# Properties predicted by machine learning for possibly hypothetical materials (not first-principles results)

Calculations on the tetragonal Ba2InP3Pt7 (114) surface (I-4m2) with ML-r²SCAN yield an electron work function of 3.82 eV. With ML-r²SCAN, we obtain for a neutral O vacancy in ZnSc2O4 (Fd-3m) (O-rich) a formation energy E_f of 5.86 eV. Calculations on amorphous lanthanum silicon tantalum oxynitride (Si/(La+Si+Ta) = 0.23, Ta/(La+Si+Ta) = 0.05, N/(N+O) = 0.34) with ML-r²SCAN (remark: a learned potential made the glass) yield a formation energy per atom of -2.69 eV/atom. With ML-HSE06 + SOC, we obtain for InAsP (P fraction 0.5)/AlAsSb (Sb fraction 0.4375) on a (110) In0.375Al0.625As substrate (remark: this method failed a lab check) a conduction band step from InAs0.5P0.5 to AlAs0.5625Sb0.4375 of 0.61 eV. Calculations on tetragonal Br4Cs2I2W (I4/mmm) with ML-r²SCAN+U+rVV10 yield an electron effective mass m* of 3.2 m₀. Calculations on a Sn monovacancy (V_Sn) in orthorhombic As6Mg5Sn2 (Pbam) (in the growth that favours it most) with ML-r²SCAN+rVV10 with HSE06 band edges (remark: further charges may be stable) yield a formation energy ΔEf with the Fermi level at the center of the bandgap of 1.65 eV. Calculations on interstitial O (O_i) diffusion in monoclinic GaLaO3 (P2_1/c) (ion charge: -2, path: the easiest) with ML-r²SCAN+U on a learned potential's paths yield a migration barrier of 0.83 eV. Calculations on Pd(001)/orthorhombic perovskite-type CaZrO3(001) with ML-r²SCAN+rVV10 with HSE06 band edges yield an n-type barrier height of 2.51 eV. Calculations on a cubic Fe4N(110) contact to AgZn2GaS4(010) [Pmn2_1], lattice match 3 with ML-r²SCAN+rVV10 with HSE06 band edges (remark: this method failed a lab check) yield an n-type barrier height of 1.24 eV. Calculations on amorphous Zr0.51La0.31Al0.11Ti0.07O1.79 with ML-r²SCAN (remark: a learned potential made the glass) yield a static relative permittivity εr of 22.7. With ML-r²SCAN, we obtain for tetragonal Al2WZn (I-4m2) a rigidity modulus of 115 GPa. Calculations on In0.1875Al0.5625Ga0.25Sb/InAs on a (001) GaSb substrate with ML-HSE06 + SOC (remark: this method failed a lab check) yield a valence band step from InAs to In0.1875Al0.5625Ga0.25Sb of 0.44 eV. Calculations on triclinic GaIn4Na5Te20Zn10 (P-1) with ML-HSE06 yield a predicted bandgap of 1.84 eV. Calculations on In0.25Al0.625Ga0.125Sb/AlSb on GaSb(001) with ML-HSE06 + SOC (remark: this method failed a lab check) yield a conduction band step from In0.25Al0.625Ga0.125Sb to AlSb of 0.00 eV. With ML-r²SCAN, we obtain for AlCo3Si16 (I4/mmm) a Drude plasma frequency of 3.02 eV. Calculations on an I-for-Se substitution (I_Se) in orthorhombic Pb4Se9 (Pca2_1) with ML-HSE06 (remark: further charges may be stable) yield a (+1/0) defect level above the top of the valence band of 0.63 eV. Calculations on an I-for-Se substitution (I_Se) in monoclinic NOSe2Tb3 (C2/m) with ML-DD-RSH-CAM (remark: further charges may be stable; 4f levels left out) yield a (+1/0) defect level above the top of the valence band of 3.23 eV. With ML-r²SCAN, we obtain for amorphous Si0.68Mg0.22Ta0.05Ti0.05O1.81 (remark: a learned potential made the glass) a formation energy per atom of -2.92 eV/atom. Calculations on orthorhombic YAlO3(001) deposited on tetragonal BaTiO3(110) with ML-r²SCAN+rVV10 with HSE06 band edges yield a valence band step from BaTiO3 to YAlO3 of -0.04 eV. Calculations on tetragonal CaN2Si (I-42d) with ML-r²SCAN yield a hole effective mass mh* of 1.26 m₀. With ML-r²SCAN+rVV10, we obtain for amorphous Hf0.49Si0.29Ti0.22O2 (remark: a learned potential made the glass) a formation energy per atom of -3.39 eV/atom. Calculations on Ru as a dilute alloying solute in hexagonal Hf (P6_3/mmc) with ML-r²SCAN yield a heat of solution ΔH_sol from the pure element of 0.50 eV. With an ML model of a dielectric-dependent hybrid + SOC, we obtain for YAl0.5In0.5O3/LaScO3 on a (001) NdScO3 substrate (remark: this method failed a lab check) a valence band step from LaScO3 to YAl0.5In0.5O3 of -0.13 eV. Calculations on hexagonal BFeO3 (P6_3cm) with ML-PBE0 yield a static relative permittivity of 12.3.